# Estimates from a network trained on simulations for materials that may not exist (not simulated directly)

When a solid solution of iodine in aluminum at a temperature of 800 K is calculated with ML-r2SCAN, the grain-boundary segregation free energy ΔG$_{seg}$ is -1.76 eV. We ran ML-r2SCAN on a solid solution of vanadium in molybdenum at a temperature of 600 K and found that its grain-boundary segregation free energy ΔG$_{seg}$ is -0.02 eV. When C in Co at 900 K is calculated with ML-r2SCAN, the grain-boundary segregation free energy ΔG$_{seg}$ is -0.64 eV. We ran ML-r2SCAN on a solid solution of magnesium in nickel at a temperature of 850 K and found that its grain-boundary segregation free energy ΔG$_{seg}$ is -0.55 eV. We ran ML-r2SCAN on Li in Ag at 850 K and found that its grain-boundary segregation free energy ΔG$_{seg}$ is -0.08 eV. When Y in Rh at 550 K is calculated with ML-r2SCAN, the grain-boundary segregation free energy ΔG$_{seg}$ is -1.21 eV. When a solid solution of gallium in aluminum at a temperature of 550 K is calculated with ML-r2SCAN, the grain-boundary segregation free energy ΔG$_{seg}$ is -0.23 eV. We ran ML-r2SCAN on a solid solution of bismuth in platinum at a temperature of 850 K and found that its grain-boundary segregation free energy ΔG$_{seg}$ is -0.66 eV. We ran ML-r2SCAN on a solid solution of magnesium in tungsten at a temperature of 550 K and found that its grain-boundary segregation free energy ΔG$_{seg}$ is -0.78 eV. When Nb in Mo at 600 K is calculated with ML-r2SCAN, the grain-boundary segregation free energy ΔG$_{seg}$ is -0.13 eV. We ran ML-r2SCAN on a solid solution of lithium in silver at a temperature of 900 K and found that its grain-boundary segregation free energy ΔG$_{seg}$ is -0.08 eV. When Se in Co at 900 K is calculated with ML-r2SCAN, the grain-boundary segregation free energy ΔG$_{seg}$ is -0.76 eV. We ran ML-r2SCAN on a solid solution of phosphorus in cobalt at a temperature of 500 K and found that its grain-boundary segregation free energy ΔG$_{seg}$ is -0.89 eV. When a solid solution of magnesium in silver at a temperature of 500 K is calculated with ML-r2SCAN, the grain-boundary segregation free energy ΔG$_{seg}$ is -0.14 eV. When a solid solution of zinc in molybdenum at a temperature of 450 K is calculated with ML-r2SCAN, the grain-boundary segregation free energy ΔG$_{seg}$ is -0.56 eV. We ran ML-r2SCAN on O in Ni at 400 K and found that its grain-boundary segregation free energy ΔG$_{seg}$ is -1.33 eV. We ran ML-r2SCAN on a solid solution of technetium in copper at a temperature of 550 K and found that its grain-boundary segregation free energy ΔG$_{seg}$ is -0.30 eV. When a solid solution of nitrogen in aluminum at a temperature of 500 K is calculated with ML-r2SCAN, the grain-boundary segregation free energy ΔG$_{seg}$ is -0.37 eV. When a solid solution of manganese in gold at a temperature of 550 K is calculated with ML-r2SCAN, the grain-boundary segregation free energy ΔG$_{seg}$ is -0.05 eV. We ran ML-r2SCAN on a solid solution of zirconium in nickel at a temperature of 850 K and found that its grain-boundary segregation free energy ΔG$_{seg}$ is -1.11 eV. We ran ML-r2SCAN on a solid solution of barium in ruthenium at a temperature of 650 K and found that its grain-boundary segregation free energy ΔG$_{seg}$ is -1.91 eV. When F in Ta at 550 K is calculated with ML-r2SCAN, the grain-boundary segregation free energy ΔG$_{seg}$ is -1.44 eV. When Sc in W at 900 K is calculated with ML-r2SCAN, the grain-boundary segregation free energy ΔG$_{seg}$ is -0.69 eV. We ran ML-r2SCAN on beryllium in hexagonal close-packed cobalt at 600 K and found that its grain-boundary segregation free energy ΔG$_{seg}$ is -0.28 eV.